Surrogate-model predictions

Task: estimate the surrogate r2SCAN+rVV10 result for Fm-3m HfB12(100) on Fd-3m Ca2Ta2O7(100) (remark: this method failed a lab check: work of separation).
Answer: ideal work of separation (W_sep) 1.3 J/m²

Q: What does surrogate r2SCAN+rVV10 give for a film of Ba₃P₂O₈ (0001) on Mg₂PN₃ (100)?
A: The ideal work of separation (W_sep) is 0.8 J/m².

Q: What does surrogate r2SCAN+rVV10 give for K (110) on a Ta-terminated Ta₂B (001) substrate (remark: this method has passed no lab check, and failed one on pairs that react)?
A: The separation work is 1.1 J/m².

Task: estimate the surrogate r2SCAN+rVV10 result for a film of SrBiO₃ (101̄) on LaYO₃ (001).
Answer: ideal work of separation (W_sep) 2.3 J/m²

Task: estimate the surrogate r2SCAN+rVV10 result for a film of Ag₂F (011̄1) on AgCu₂PS₄ (010) (remark: this method failed a lab check: work of separation).
Answer: ideal work of separation (W_sep) 0.7 J/m²

Task: estimate the surrogate r2SCAN+rVV10 result for a film of ZrMo₂ (100) on Sb₂S₃ (100) (remark: this method failed a lab check: work of separation).
Answer: ideal work of separation (W_sep) 3.5 J/m²

Task: estimate the surrogate r2SCAN+rVV10 result for a film of Y₃Ge₄ (001) on SrAg₅ (112̄1).
Answer: ideal work of separation (W_sep) 1.7 J/m²

Task: estimate the surrogate r2SCAN+rVV10 result for Fm-3m Ir(111) on I4122 CdAs2(110) (remark: this method failed a lab check: work of separation).
Answer: ideal work of separation (W_sep) 2.2 J/m²